Learned estimates of DFT results for possibly hypothetical materials (not calculations).

Compound & Symmetry & Case & Method & Remark & Result \\
\hline
InP & P42/mnm & (100) facet & ML-r2SCAN & - & VBM depth below vacuum 5.5 eV \\
Ir(001) on Hf-ended SrHfO3(010) (orthorhombic perovskite structure) & - & - & ML-r²SCAN+rVV10 & this method failed a lab check & interface separation energy 1.9 J/m^2 \\
TaGe2 & P6422 & (22-43) facet & ML-r2SCAN & - & surface energy σ 1.6 J/m^2 \\
cubic SrS(100) covered by tetragonal AgAlS2(101) & - & - & ML-r²SCAN+rVV10 with HSE06 band edges & - & ΔEv (AgAlS2 relative to SrS) 0.1 eV \\
Au5Sb7 & C2/m & - & ML-r2SCAN & - & E_f 0.0 eV/atom \\
Ca5P3F & I4/mcm & - & ML-r2SCAN & without LO-TO splitting & highest phonon wavenumber at q = 0 (without LO–TO splitting) 386 cm^-1 \\
CsRbPdS2 & P1 & at 300 K & ML-r²SCAN+rVV10 & - & lattice thermal conductivity without isotope scattering 1.5 W m-1 K-1 \\
Sr7Sb4O & C2/m & - & ML-r²SCAN+rVV10 & - & electron effective mass m* 0.6 mₑ \\
Ga3CsRb2F12 & R-3m & - & ML-r2SCAN & - & mh* 18 mₑ \\
amorphous 94Sc2O3–6La2O3 (mol%) & - & - & ML-r²SCAN+rVV10 & a learned potential made the glass & Young's modulus E 133 GPa \\
BaO & P63/mmc & N substituting for O & ML-r²SCAN with HSE06 band edges & further charges may be stable & E(0/-) - E_VBM 2.2 eV \\
Al2Ac4AsN5 & P-1 & - & ML-HSE06 & - & predicted energy gap 1.8 eV \\
a-In7S68Se25 & - & - & ML-r²SCAN+rVV10 & a learned potential made the glass & ΔE_form 0.0 eV/atom \\
CaBiReO6 & P-31c & - & ML-r2SCAN & without LO-TO splitting & highest phonon wavenumber at q = 0 (without LO–TO splitting) 781 cm^-1 \\
amorphous Ti57Hf36Bi7 oxide & - & - & ML-r²SCAN+rVV10 & a learned potential made the glass & ΔE_form -3.4 eV/atom \\
Dy2PbN & P63/mmc & - & ML-r2SCAN & 4f levels left out & predicted energy gap 0.0 eV \\